{"compound": "a-SiO2/a-HfO2 (oxide layer: 50% Ag + 50% Nb, 3.6×10¹⁴ cations/cm²)", "method": "ML-r²SCAN", "remark": "a learned potential made the glass; this method failed a lab check; the HfO2 is largely crystalline", "gate threshold voltage shift [V]": -0.636}
{"compound": "a-SiO2/a-HfO2 (oxide layer: 50% Ba + 50% Zr, 3.6×10¹⁴ cations/cm²)", "method": "ML-r²SCAN", "remark": "a learned potential made the glass; this method failed a lab check; the HfO2 is largely crystalline", "gate threshold voltage shift [V]": -0.860}
{"compound": "amorphous SiO2/HfO2 interface modified by an oxide layer of 75 at.% Li and 25 at.% Th on a cation basis", "method": "ML-r²SCAN", "remark": "a learned potential made the glass; this method failed a lab check; the HfO2 is largely crystalline", "gate threshold voltage shift [V]": -0.838}
{"compound": "amorphous SiO2/HfO2 with an oxide layer of 75% Ge and 25% Pm", "method": "ML-r²SCAN", "remark": "a learned potential made the glass; this method failed a lab check; the HfO2 is largely crystalline", "gate threshold voltage shift [V]": -0.183}